Predictions of a model fitted to DFT for real and hypothetical materials.

With an ML model of the study of adsorption in HSE06 (starting from r2SCAN+rVV10's structures), we obtain for the (021) surface plane of WZr<sub>11</sub>C<sub>12</sub> (C2/m) an adsorption energy of CO by HSE06 of -1.4 eV. Calculations on the (100) surface of Co4Si7P (P-43m) with ML-RPBE yield an adsorption energy of H by RPBE of -0.3 eV. Calculations on the (103) surface plane of GaZn<sub>2</sub>CuNi<sub>2</sub> (P4/mmm) with an ML model of the study of adsorption in HSE06 (starting from r2SCAN's structures) yield an adsorption energy of CO by HSE06 of -1.5 eV. Calculations on the (001) surface plane of Cu<sub>13</sub>Al<sub>10</sub>Ca<sub>5</sub> (P4/nmm) with an ML model of the study of adsorption in HSE06+D4 (starting from r2SCAN+rVV10's structures) yield an adsorption energy of H by HSE06+D4 of -0.6 eV. With ML-r2SCAN, we obtain for the (100) surface plane of Ti<sub>3</sub>Fe (Fm-3m) an adsorption energy of H by r2SCAN of -1.0 eV. With ML-RPBE, we obtain for the (112) surface plane of Al<sub>3</sub>ZnCd (I4mm) an adsorption energy of Cl by RPBE of -1.1 eV. With ML-RPBE, we obtain for the (001) surface of La3Ni2B2U3 (I4/mmm) an adsorption energy of H by RPBE of -0.5 eV. With ML-RPBE, we obtain for the (11-20) surface plane of AuHg<sub>3</sub>Fe<sub>2</sub>Y<sub>12</sub> (P-62m) an adsorption energy of COOH by RPBE of -2.6 eV. With ML-RPBE, we obtain for the (01-12) surface of Mg2TaVRu4 (R-3m) an adsorption energy of HCOO by RPBE of -2.3 eV. With ML-RPBE, we obtain for the (0001) surface of NaZnBi6 (R-3) an adsorption energy of H by RPBE of 0.5 eV. With ML-r2SCAN, we obtain for the (100) surface plane of SnCoGa<sub>4</sub>Mn<sub>2</sub>Ca<sub>5</sub> (Cmc2<sub>1</sub>) an adsorption energy of OOH by r2SCAN of 1.3 eV. Calculations on the (113) surface of K2Ni3S4 (Fddd) with an ML model of the study of adsorption in HSE06 (starting from r2SCAN+rVV10's structures) yield an adsorption energy of CO by HSE06 of -1.0 eV.